Estimates for ideal, clean interfaces

surrogate r2SCAN+rVV10 run on film of LuPd (111) [Pm3̄m] on Sc₃InN (111) [Pm3̄m] finished: work of interfacial separation = 2.71 J m-2
surrogate r2SCAN+rVV10 run on film of YMg (110) [Pm3̄m] on Hf₂Te (001) [C2/m] finished: work of interfacial separation = 1.49 J m-2
surrogate r2SCAN+rVV10 run on film of Nb₂AlC (0001) [P6₃/mmc] on PdTe₂ (0001) [P3̄m1] finished: work of interfacial separation = 2.97 J m-2
surrogate r2SCAN+rVV10 run on film of V (111) [Im3̄m] on Ho (101̄1) [P6₃/mmc] finished: work of interfacial separation = 3.31 J m-2
surrogate r2SCAN+rVV10 run on film of Pr₂O₃ (0001) [P3̄m1] on PbI₂ (0001) [P6₃mc] [4H polytype] finished: work of interfacial separation = 0.29 J m-2
surrogate r2SCAN+rVV10 run on film of TaC (100) [Fm3̄m] on PtIn₂ (110) [Fm3̄m] finished: work of interfacial separation = 1.52 J m-2
surrogate r2SCAN+rVV10 run on Fm-3m ScSe(100) on P4/nmm ThOS(001) (remark: this method failed a lab check: work of separation) finished: work of interfacial separation = 1.5 J m-2
surrogate r2SCAN+rVV10 run on film of SrRuO₃ (010) [Pnma] on NdZn (100) [Pm3̄m] finished: work of interfacial separation = 4.84 J m-2
surrogate r2SCAN+rVV10 run on Pm-3m YbIn(100) on Im-3m Cs(100) finished: work of interfacial separation = 0.89 J m-2
surrogate r2SCAN+rVV10 run on film of TmIn₃ (110) [Pm3̄m] on ZrRh₃ (110) [Pm3̄m] finished: work of interfacial separation = 3.57 J m-2
surrogate r2SCAN+rVV10 run on film of CuInS₂ (101) [I4̄2d] on AlAs (110) [F4̄3m] finished: work of interfacial separation = 0.93 J m-2
surrogate r2SCAN+rVV10 run on film of GdSb (100) [Fm3̄m] on LaMg₂ (100) [Fd3̄m] finished: work of interfacial separation = 1.99 J m-2
surrogate r2SCAN+rVV10 run on film of LaMg₃ (110) [Fm3̄m] on FeNi (100) [P4/mmm] finished: work of interfacial separation = 2.99 J m-2
surrogate r2SCAN+rVV10 run on F-43m ZnSe(110) on R-3m NaTmS2(10-14) finished: work of interfacial separation = 0.51 J m-2
surrogate r2SCAN+rVV10 run on film of Ru₂Si (100) [Pnma] on CuSbS₂ (001) [Pnma] (remark: this method failed a lab check: work of separation) finished: work of interfacial separation = 2.77 J m-2
surrogate r2SCAN+rVV10 run on film of MgAl₂Se₄ (0001) [R3̄m] on SrIn₂O₄ (100) [Pnma] finished: work of interfacial separation = 0.29 J m-2
surrogate r2SCAN+rVV10 run on P6/mmm BaAg5(0001) on Fm-3m SrCl2(111) (remark: this method failed a lab check: work of separation) finished: work of interfacial separation = 0.34 J m-2
surrogate r2SCAN+rVV10 run on film of Si (100) [Fd3̄m] on NaYS₂ (101̄4) [R3̄m] finished: work of interfacial separation = 1.12 J m-2
surrogate r2SCAN+rVV10 run on film of InTe (100) [Fm3̄m] on WSe₂ (0001) [P6₃/mmc] (remark: this method failed a lab check: work of separation) finished: work of interfacial separation = 0.32 J m-2
surrogate r2SCAN+rVV10 run on film of Ti (101̄0) [P6₃/mmc] on Pt (110) [Fm3̄m] finished: work of interfacial separation = 6.94 J m-2
surrogate r2SCAN+rVV10 run on film of NbGa₃ (112) [I4/mmm] on LaAlO₃ (112̄0) [R3̄c] (remark: this method failed a lab check: work of separation) finished: work of interfacial separation = 1.21 J m-2
surrogate r2SCAN+rVV10 run on Pm-3m PrMg(100) on Imma Zn2SnO4(001) [spinel (100)] (remark: this method failed a lab check: work of separation) finished: work of interfacial separation = 2.98 J m-2
surrogate r2SCAN+rVV10 run on film of TiAl₃ (112) [I4/mmm] on CdCN₂ (011̄2) [R3̄m] (remark: this method failed a lab check: work of separation) finished: work of interfacial separation = 1.44 J m-2
surrogate r2SCAN+rVV10 run on Im-3m Na(111) on P-3c1 Mg4Nb2O9(0001) (remark: this method failed a lab check: work of separation) finished: work of interfacial separation = 0.9 J m-2
surrogate r2SCAN+rVV10 run on Tl (0001) bonded to corundum-type In₂O₃ (0001) (remark: this method failed a lab check: a work of adhesion's change between two substrates) finished: work of separation (WoS) = 1.08 J m-2
surrogate r2SCAN+rVV10 run on film of YbSi₂ (112̄0) [P6/mmm] on CuInSe₂ (110) [I4̄2d] (remark: this method failed a lab check: work of separation) finished: work of interfacial separation = 0.8 J m-2
surrogate r2SCAN+rVV10 run on film of CrB₄ (100) [Pnnm] on Mo₂B (101) [I4/mcm] finished: work of interfacial separation = 5.25 J m-2
surrogate r2SCAN+rVV10 run on film of BeTe (111)B [F4̄3m] on BiSe₂ (101̄) [C2/m] finished: work of interfacial separation = 0.73 J m-2
surrogate r2SCAN+rVV10 run on Pm-3m LaMg(100) on P4/nmm LaOF(100) (remark: this method failed a lab check: work of separation) finished: work of interfacial separation = 1.33 J m-2
surrogate r2SCAN+rVV10 run on film of HfSi₂ (001) [Cmcm] on TiSi₂ (010) [Cmcm] finished: work of interfacial separation = 3.16 J m-2
surrogate r2SCAN+rVV10 run on film of NbN (100) [Fm3̄m] on Pt₂Ge (101̄0) [P6̄2m] finished: work of interfacial separation = 2.36 J m-2
surrogate r2SCAN+rVV10 run on film of CuAu₃ (100) [Pm3̄m] on LiTl (100) [Pm3̄m] finished: work of interfacial separation = 2.07 J m-2